Values estimated by a neural network for materials that may not exist (not first-principles results)

At the ML-r²SCAN level, Ta2O5–SiO2–In2O3–ZnO glass (25.9 mol% Ta2O5, 37.4 mol% SiO2, 18 mol% In2O3, 18.7 mol% ZnO) (remark: a learned potential made the glass) shows a static dielectric constant ε_0 of 12.5.
According to ML-r²SCAN, SiO2–TiO2–Y2O3 glass (68.4 mol% SiO2, 24.6 mol% TiO2, 7 mol% Y2O3) (remark: a learned potential made the glass) has a static dielectric constant ε_0 of 7.7.